A fitted model's guesses for possibly hypothetical materials (not simulated directly).

| Crystal | Functional | Interface energy [J/m²] |
|---|---|---|
| NbSn2 on Si(111), with segregated Sn | ML-r2SCAN meta-GGA | 0.95 |